* Mo2Sr3O (#63): ML-r2SCAN+rVV10 mean interband ε2 from 800 to 2500 nm 13.5
* Cu4ZrGe (#216): ML-r2SCAN mean interband ε2 from 800 to 2500 nm 47.8
* Np3AuO (F-43m): ML-r2SCAN mean interband ε2 from 800 to 2500 nm 38.1
* Rh2S (#225): ML-r2SCAN mean interband ε2 from 800 to 2500 nm 30.9
* La2Pt4AgAs3 (R-3m): ML-r2SCAN mean interband ε2 from 800 to 2500 nm 26.8
* Ni12Ti2P7 (#174): ML-r2SCAN mean interband ε2 from 800 to 2500 nm 43.8
* Au4Cu3Zn7Sr (#123): ML-r2SCAN mean interband ε2 from 800 to 2500 nm 55.2
* RhGa3V2Sc6 (#63): ML-r2SCAN mean interband ε2 from 800 to 2500 nm 28.0
* Al2Au5Zr5 (#12): ML-r2SCAN mean interband ε2 from 800 to 2500 nm 40.7
* TaNb2C2 (#12): ML-r2SCAN mean interband ε2 from 800 to 2500 nm 32.4
* ZnMn3Sc4 (#123): ML-r2SCAN mean interband ε2 from 800 to 2500 nm 24.7
* In3Cu16As6Pt8 (#12): ML-r2SCAN mean interband ε2 from 800 to 2500 nm 45.2
* YReSi2Os2 (#146): ML-r2SCAN mean interband ε2 from 800 to 2500 nm 32.0
* Ga3MgLa4 (#123): ML-r2SCAN mean interband ε2 from 800 to 2500 nm 37.9
* Zr2Be26Al3Sb3Au3 (#1): ML-r2SCAN mean interband ε2 from 800 to 2500 nm 39.5
* SZr2Rh (#99): ML-r2SCAN mean interband ε2 from 800 to 2500 nm 35.9